Cu6Re3SnICl19 (space group Pnn2); ML-r2SCAN+rVV10; bulk modulus: 22.3 GPa
Sr5Mn2CoO9 (space group P4/m); ML-r2SCAN+U; hole mass: 4.2 m_e
AgGe2O6Y (space group C2/c, #15); ML-r2SCAN+U; estimated band gap: 2.35 eV
CaF8O2V2 (space group C2/m, #12); ML-r2SCAN+rVV10; hole mass: 11.9 m_e
Ca3LiO (space group Pm-3m), (100) surface; ML-RPBE; adsorption energy of N by RPBE: -1.78 eV
V3Ge (space group Pm-3m), (111) surface; an ML model of the study of adsorption in HSE06+D4 (starting from r2SCAN's structures); adsorption energy of H by HSE06+D4: -1.40 eV
K4Li3Th3S18 (space group Cmcm); ML-r2SCAN+rVV10; hole mass: 1.69 m_e
I2Mg5O12 (space group R3, #146); ML-DFT-r2SCAN; estimated band gap: 3.03 eV